Estimates for ideal, clean interfaces

We ran ML-estimated r²SCAN+rVV10 on ZrTe₃(001) on CaI₂(0001) (remark: this method failed a lab check: work of separation) and found that its work of separation W_sep is 0.2 J/m^2.
When CoSi(100) on Cu₂HgSiTe₄(001) is calculated with ML-estimated r²SCAN+rVV10 (remark: this method failed a lab check: work of separation), the work of separation W_sep is 1.51 J/m^2.
We ran ML-estimated r²SCAN+rVV10 on P42/mnm IrO2(100) on I-42d CuInTe2(110) (remark: this method failed a lab check: work of separation) and found that its work of separation W_sep is 1.49 J/m^2.
When Fm-3m Au(100) on R3m KBrO3(11-20) is calculated with ML-estimated r²SCAN+rVV10 (remark: this method failed a lab check: work of separation), the work of separation W_sep is 0.54 J/m^2.